Q: What does ML-r²SCAN with HSE06 band edges give for V(Br) in PaNBr (R-3m, No. 166) (remark: further charges may be stable)?
A: The transition level above valence band (+1/0) is 0.69 eV.

Q: What does ML-r²SCAN+rVV10 with HSE06 band edges give for Te(i) in RbCeMnTe3 (P-3m1, No. 164) (remark: further charges may be stable)?
A: The transition level above valence band (+1/0) is 0.50 eV.

Q: What does ML-r²SCAN+rVV10 with HSE06 band edges give for La(Sr) in Sr2MgAs2 (Cmc21, No. 36) (remark: further charges may be stable)?
A: The transition level above valence band (+1/0) is 1.81 eV.

Q: What does ML-HSE06 give for interstitial N in ZrSi2N4 (P31) (remark: further charges may be stable)?
A: The transition level above valence band (+1/0) is 1.34 eV.

Task: estimate the ML-HSE06 result for V(Po) in Mn6SnPo4 (I4/mmm, No. 139) (remark: further charges may be stable).
Answer: transition level above valence band (+1/0) 0.47 eV

Task: estimate the ML-HSE06 result for Li(Hg) in Hg2GeO4 (Fddd, No. 70) (remark: further charges may be stable).
Answer: transition level above valence band (+1/0) 0.35 eV

Q: What does ML-r²SCAN with HSE06 band edges give for H(i) in molybdenum trioxide (Pbcn, No. 60) (remark: further charges may be stable)?
A: The transition level above valence band (+1/0) is 2.72 eV.

Q: What does ML-r²SCAN+rVV10 with HSE06 band edges give for F(S) in arsenic monosulfide (Pbcn, No. 60) (remark: further charges may be stable)?
A: The transition level above valence band (+1/0) is 0.77 eV.